Estimates, from a fitted model

Columns: ML-estimated electrical resistivity [μΩ cm]; ML-estimated bulk modulus [gigapascals]; ML-estimated shear modulus [gigapascals]
Pd2Cd20Sm: 31.3 65 26
Nd0.3Tm0.7: 96 41.9 23
Mn2Si: 128 153 100
TbNi2B2Ga: 41.5 158 80
Pt2Al2ErC: 86 173 65
InHfYbO: 65 114 52
NbCuTe2: 160 61 31
Pr2SbC: 159 73 36
RhNbSb: 205 157 50
NiCaPrO4: 180 138 64
Tb3Si4Ni29O10: 59 181 73
Fe2EuSb2 [P4/nmm]: 379 38.1 25
Ce10.95Gd0.05Pd4In9 [Cmmm]: 118 59 27
Sc3Pb [Pm-3n]: 125 64 34
Ir2Pb2O7 pyrochlore: 309 178 67
Co2CaB2C: 35.5 160 80